Estimates, from a fitted model

For each compound: ML-estimated volume per atom [Å^3]; ML-estimated formation enthalpy [eV/atom]; ML-estimated bulk modulus [gigapascals]; ML-estimated thermal conductivity [W/(m K)]
Ag2Rb2Sb2H6O3F10: 13.99 -1.77 21.7 0.49
CeH6C5NS4: 14.37 -0.30 14.5 1.8
SrSiIr3: 16.94 -0.56 169 15
ordered Na0.5Li1.5Ge3: 19.68 -0.20 42.5 3.2
CuH2WO5: 10.62 -1.52 64 2.6
Pt4Ag7: 16.05 -0.03 164 170
HoIn2: 25.0 -0.55 64 17
GaEr4SbS9 [Aea2, orthorhombic]: 21.5 -1.72 69 0.9
Ba2V2Cu2Te2O13: 14.51 -2.03 53 1.4
Y4Fe7Si6: 15.84 -0.61 121 9
Ni3NSb3: 16.11 -0.16 115 22
AlCsS3Br4O6: 24.0 -1.46 11.9 1.1
Tl3FeF5: 18.51 -2.00 36.9 0.9
OCo0.99Zn0.01Si: 10.99 -1.35 167 10
Ce3Cl2Si3: 23.9 -1.44 62 2.1
RbHSe: 27.7 -0.81 13.8 1.5